Task: estimate the ML-HSEsol result for ordered Hg0.75Cd0.25Te2 in R-3 (remark: without LO-TO splitting).
Answer: top optical phonon 168 cm-1